Machine-learning estimates, not calculations

HfO2 in P21/c, Cd migration by the interstitial mechanism, monoclinic, charge +1 by estimated r2SCAN → migration barrier 2.32 eV
HfZrO4 in Pc, Fe on Hf's site next to Ge on Zr's site, an ordered alloy by surrogate HSE06 (remark: shallow levels aren't counted) → transition level above valence band (-2/-4) 4.44 eV
zinc-blende InP, B on In's site next to F on P's site by surrogate HSE06 → binding energy (positive if they attract) (B_In(0) + F_P(+2) → B_In–F_P(+2)) 0.69 eV
wurtzite ZnO, F on O's site next to Hf on Zn's site by estimated HSE06 → complex binding energy for total charge +1 -0.76 eV
3C-SiC, Bi atom occupying a C site next to Bi at a C site by surrogate HSE06 (remark: shallow levels aren't counted) → transition level for +2/+1 relative to the VBM 1.7 eV
quartz (SiO2) in P3221, Mg on Si's site next to interstitial C by ML-HSE06 (remark: shallow levels aren't counted) → -1/-2 ionization level above the VBM 6.21 eV
HfSiO4 in I41/amd, arsenic replacing an oxygen atom next to titanium in place of one hafnium atom by ML-estimated HSE06 → binding energy of the pair in charge state -2 0.15 eV
2H-MoS2, P_Mo-Y_Mo complex by ML-estimated HSE06 → stabilization energy of the pair in P_Mo(-1) + Y_Mo(-1) → P_Mo–Y_Mo(-2) 0.28 eV
alpha-Ge, Cl_Ge-Na_i complex by ML-predicted HSE06 → binding energy evaluated at the conduction band's bottom 1.01 eV
fluorite CaF2, C occupying one F site with Re at a site normally held by Ca as its nearest neighbour by estimated HSE06 → complex binding energy for total charge +3 1.5 eV
c-Si, O_Si substitution next to a Cu atom at an interstitial site by ML-estimated HSE06 (remark: shallow levels aren't counted) → transition level above valence band (+1/0) 0.58 eV
hexagonal silicon nitride in P6<sub>3</sub>/m, interstitial vanadium diffusion, β-phase, q = +1 by ML-predicted HSE06 → migration barrier 0.65 eV
alpha-Al2O3 in R-3c, F_O-O_Al pair by estimated HSE06 (remark: shallow levels aren't counted) → (-2/-3) level measured from the valence band maximum 6.2 eV
InGaZnO4 in P2/m, migration of interstitial Mn, ordered crystalline, charge +4 by surrogate HSE06 → migration enthalpy 1.38 eV
quartz-type GeO2, iron on the germanium site paired with a Cr_i interstitial by estimated HSE06 → binding energy (positive if they attract) (Fe_Ge(-1) + Cr_i(0) → Fe_Ge–Cr_i(-1)) 0.96 eV
WS2 in P63/mmc, Hf interstitial, q = +1, bulk 2H by estimated HSE06 → kinetic barrier to long-range diffusion 1.72 eV